Learned estimates of DFT results:

| formula | symmetry | case | theory | remark | result |
|---|---|---|---|---|---|
| a-Zn30.9La15.2O53.8 | - | - | ML-r2SCAN with HSE06's shift | a learned potential made the glass; this method failed a lab check | estimated optical band gap (Tauc) 3.30 eV |
| Mo/amorphous ZrO2 | - | - | ML-DFT (r2SCAN) | a learned potential made the glass; this method failed a lab check | Φ_m,eff 4.03 eV |
| Y3BiO3 | C2/m | La on Y's site, in the growth that favours it most | ML-r2SCAN with HSE06 band edges | further charges may be stable | formation energy with the Fermi level at midgap -0.02 eV |
| Ni3Ga on amorphous SiO2 | - | - | ML-DFT (r2SCAN) | a learned potential made the glass; this method failed a lab check | Φ_m,eff 4.34 eV |
| In0.5625Al0.4375As0.9375P0.0625/Al0.0625Ga0.9375As on InP(001) | - | - | ML-HSE06 + SOC | this method failed a lab check | CBM of the second layer relative to the first layer -0.19 eV |
| amorphous Si80La9Al6Sc5 oxynitride with 23% N | - | - | an ML model of a learned potential | - | density 2.96 g/cc |
| Cd2ZnSeS2 | Cmc2_1 | missing sulfur atom | ML-r2SCAN with HSE06 band edges | further charges may be stable | transition level ε(0/-1) measured from the VBM 2.41 eV |
| SrMgTi2O6 (strontium magnesium titanium oxide) | I4mm | - | ML-hybrid DFT (HSE06) | without LO-TO splitting | highest-frequency Γ mode without LO–TO splitting 847 cm-1 |
| CuGaAl4Se8 (copper gallium aluminum selenide) | P-42m | (0 0 1) slab | ML-DFT (r2SCAN) | - | E_vac − E_VBM 5.51 eV |
| Na7SrAg3Sb4 (sodium strontium silver antimonide) | R-3m | - | ML-hybrid DFT (HSE06) | - | estimated VBM–CBM gap 1.01 eV |
| Fd-3m Si(100) on Fd-3m YRh2(110) | - | - | ML-r2SCAN+rVV10 | this method failed a lab check | interface separation energy 3.84 J/m^2 |
| rhombohedral Bi(01-12)/cubic pyrochlore Ca2Nb2O7(110) contact | - | - | ML-r2SCAN+rVV10 with HSE06 band edges | this method failed a lab check | n-type Schottky barrier height 0.83 eV |
| Li2CuPS4 | I-4 | neutral Cu vacancy, Cu-rich | ML-DFT (r2SCAN) | - | formation energy 1.08 eV |
| beryllium polonide | F-43m | - | ML-r2SCAN+rVV10 | - | shear modulus μ 35.0 GPa |
| OsAsP | Pmn2_1 | (1 1 0) slab | ML-RPBE | - | RPBE E_ad(CO) -1.65 eV |
| BaSr2(AsO4)2 | R-3m | - | ML-hybrid DFT (HSE06) | - | enthalpy of formation -2.37 eV per atom |